C10H8F5O4Re (P-1)
functional: ML-HSE06
predicted band-gap energy: 3.54 eV